## CsSi2N3 (space group Cmc21), (110) surface
ML-r2SCAN+rVV10 results
ionization potential: 2.87 eV

## Ge32BP31 (space group P-43m, no. 215)
ML-r2SCAN+rVV10 results
formation energy: -0.02 eV/atom